Surrogate-model predictions

ML-HSE06 run on 4H-silicon carbide, interstitial potassium adjacent to a substitutional titanium impurity at the carbon site finished: binding energy for Ti_C⁰ + K_i⁺ → (Ti_C–K_i)⁺ (positive means attraction) = 0.45 eV
surrogate HSE06 run on polar orthorhombic hafnium oxide (Pca21, orthorhombic), substitutional titanium impurity at the hafnium site adjacent to a substitutional barium impurity at the hafnium site (remark: shallow levels aren't counted) finished: (4−/3−) charge transition level above the VBM = 5.61 eV